Ga7In5 (P1)
functional: ML-r2SCAN meta-GGA
bulk modulus: 47.6 GPa

BHKO9P2Sc (P-1)
functional: ML-r2SCAN meta-GGA
bulk modulus: 60 GPa

Au3Lu (Cmce)
functional: ML-r2SCAN meta-GGA
bulk modulus: 126 GPa

CuSbSe (Pnma)
functional: ML-DFT (PBEsol)
bulk modulus: 60 GPa